Approximate values from a learned model for known or invented materials (not first-principles results):

1. film of PdIn on ZnO (0001): ML-r2SCAN with HSE06 band edges (remark: this method failed a lab check) electron barrier -0.09 eV